Approximate values: calculated results with some random noise added.

Based on approximate r2SCAN, the activation energy for diffusion (E_a) for Al migration by the vacancy mechanism in Ag (Fm-3m, fcc, on Ag's site, paired with a vacancy of Ag) is estimated at about 1.6 eV.
The value we adopt for the approximate r2SCAN activation energy for diffusion (E_a) of vacancy-assisted diffusion of substitutional W on Ta sites in bcc Ta (Im-3m) is 5.31 eV.
Result for vacancy-assisted diffusion of substitutional Cu on Ag sites in fcc Ag (Fm-3m), approximate r2SCAN level, activation energy for diffusion (E_a): 1.77 eV.
Approximate r2SCAN | Si migration by the vacancy mechanism in W (Im-3m, bcc, on W's site, paired with a vacancy of W) | activation energy for diffusion (E_a) | about 5.00 eV
For the activation energy for diffusion (E_a) of vacancy-assisted diffusion of substitutional Au on Ni sites in fcc Ni (Fm-3m), approximate r2SCAN yields about 2.05 eV.
Approximate r2SCAN puts the activation energy for diffusion (E_a) for vacancy-assisted diffusion of substitutional Ge on Ir sites in fcc Ir (Fm-3m) at about 3.12 eV.
With exchange and correlation described by approximate r2SCAN, the activation energy for diffusion (E_a) for vacancy-assisted diffusion of substitutional Sn on Ta sites in bcc Ta (Im-3m) is 3.25 eV.
Turning to vacancy-assisted diffusion of substitutional Ag on Cu sites in fcc Cu (Fm-3m), the approximate r2SCAN activation energy for diffusion (E_a) amounts to about 1.86 eV.
Result for vacancy-assisted diffusion of substitutional Ge on Au sites in fcc Au (Fm-3m), approximate r2SCAN level, activation energy for diffusion (E_a): about 0.47 eV.
The approximate r2SCAN number for the activation energy for diffusion (E_a) of Si migration by the vacancy mechanism in Nb (Im-3m, bcc, on Nb's site, paired with a vacancy of Nb) is about 3.2 eV.
The approximate r2SCAN number for the activation energy for diffusion (E_a) of vacancy-assisted diffusion of substitutional Ru on Cu sites in fcc Cu (Fm-3m) is 2.83 eV.
Approximate r2SCAN | vacancy-assisted diffusion of substitutional Co on Ag sites in fcc Ag (Fm-3m) | activation energy for diffusion (E_a) | about 1.4 eV
Based on approximate r2SCAN, the activation energy for diffusion (E_a) for vacancy-assisted diffusion of substitutional Zr on Au sites in fcc Au (Fm-3m) is estimated at 1.85 eV.
The approximate r2SCAN functional places the activation energy for diffusion (E_a) for Si migration by the vacancy mechanism in Al (Fm-3m, fcc, on Al's site, paired with a vacancy of Al) at 0.69 eV.
Based on approximate r2SCAN, the activation energy for diffusion (E_a) for vacancy-assisted diffusion of substitutional Ge on Ir sites in fcc Ir (Fm-3m) is estimated at about 3.36 eV.
